A fitted model's guesses for known or invented materials (not calculations):

We ran ML-r²SCAN+rVV10 on a-SiO$_2$-ZrO$_2$-Nb$_2$O$_5$ (molar ratio 54.5:31.8:13.6) (remark: a learned potential made the glass) and found that its ΔE$_{form}$ is -3.09 eV atom⁻¹.

When Bi$_{64}$Mn$_{36}$ metallic glass is calculated with ML-r2SCAN meta-GGA (remark: a learned potential made the glass), the ΔE$_{form}$ is 0.16 eV atom⁻¹.

When a-Si$_{0.5}$Zr$_{0.5}$O$_{0.9}$N$_{0.73}$ is calculated with ML-r²SCAN+rVV10 (remark: a learned potential made the glass), the ΔE$_{form}$ is -2.38 eV atom⁻¹.

We ran ML-r²SCAN+rVV10 on a-SiO$_2$-TiO$_2$ (molar ratio 60:40) (remark: a learned potential made the glass) and found that its ΔE$_{form}$ is -3.06 eV atom⁻¹.